Ba$_{6}$Rb$_{2}$Te$_{7}$ (RT): ML-estimated band gap E_g = 2.51 eV